# Predictions of a model fitted to DFT (not simulated directly)

At the ML-r2SCAN level, Ru2Rh9Ni in P4/mmm, No. 123 shows a cohesive energy (E_coh) of 5.5 eV/atom.

According to ML-r2SCAN, Sr2ZnAl9 in R-3m, No. 166 has a R at λ = 550 nm of 72 %.

According to ML-r2SCAN+rVV10, Mg(0001) on CeO2(111) (fluorite structure) has a vertical distance across the interface of 1.4 angstrom.

According to ML-r2SCAN+rVV10, tetragonal BaMoO4(112) on monoclinic InTaO4(010) has a smallest cross-interface atomic separation of 2.2 angstrom.

According to ML-r2SCAN, Sr2MgSi2O7 in P-421m has a largest thickness-shear coupling k² of 0 %.

At the ML-r2SCAN level, Mg3NiZr4N8 in R-3m, No. 166 shows a saturation magnetisation μ_0M_s of 0.01 T.

At the ML-r2SCAN+rVV10 level, Gd6Si2STe3 in Cm shows a R at λ = 650 nm of 34 %.

At the ML-r2SCAN+rVV10 level, C12H8Br2N4Ni in P-3m1, No. 164 shows an estimated hydrostatic deformation potential of the gap (dE_g/dlnV) of 1.8 eV.